# Machine-learning estimates for real and hypothetical materials (not simulated directly)

We ran ML-r2SCAN with HSE06 band edges on substitutional calcium on the yttrium site (Ca_Y) in wakefieldite (YVO4) (remark: further charges may be stable) and found that its transition level above valence band (+1/0) is 0.41 eV.
When vacancy-mediated tantalum self-diffusion in HfTa2 in No. 227 (path: the easiest) is calculated with ML-r2SCAN on a learned potential's paths, the migration barrier is 0.75 eV.
When a (10-1)-oriented surface of SrBi2NiSe5 in No. 2 is calculated with ML-RPBE, the adsorption energy of H by RPBE is 0.49 eV.
We ran ML-r2SCAN with HSE06 band edges on a Ti3Rh5 contact to diamond(001) (remark: this method failed a lab check) and found that its electron barrier is 4.17 eV.
When non-crystalline Ge52Se38Si10 is calculated with ML-r2SCAN+rVV10 (remark: a learned potential made the glass), the formation energy is -0.06 eV/atom.
We ran ML-r²SCAN on a crystalline Cu3Ni electrode on a-Al2O3 (remark: a learned potential made the glass; this method failed a lab check) and found that its effective work function is 4.67 eV.
When a pair of Al_Ga and Ga_Al antisite defects in ordered Ga0.25Al0.75P in No. 215 (charge: 0) is calculated with ML-r²SCAN, the energy to exchange two nearby atoms is -0.06 eV.
We ran an ML model of a dielectric-dependent hybrid+SOC on β-AlGa0.5In0.5O3/β-Ga0.5Al1.5O3, strained to β-Al0.5Ga1.5O3 (−201) (remark: this method failed a lab check) and found that its hole barrier from the first layer into the second is 0.69 eV.
We ran ML-r²SCAN on a (011)-oriented surface of SrRhBi2 in No. 71 and found that its work function is 3.09 eV.
When a (01-11)-oriented surface of Yb2O2(CN2) in No. 164 (from the bulk band edges) is calculated with ML-HSE, the ionization energy is 6.74 eV.
When a (001)-oriented surface of Sr3Te2S in No. 139 is calculated with ML-r2SCAN+rVV10, the surface energy is 0.38 J/m2.
We ran ML-r²SCAN on a (001)-oriented surface of LuZr2(CN2)N3 in No. 12 and found that its ionization energy is 6.06 eV.
When Si4ON5H in No. 8 is calculated with ML-r2SCAN+rVV10, the mean electron mass is 0.52 m_e.
When Bi(0001) on BaO(001) (rock salt structure) is calculated with ML-r2SCAN+rVV10 (remark: this method failed a lab check), the work of separation is 0.40 J/m².
We ran ML-r²SCAN on Sc2Zr5O13 in No. 2 and found that its estimated band gap is 4.15 eV.
When C10H12INO6S in P1 is calculated with ML-r2SCAN+rVV10, the hole mass is 8.2 m_e.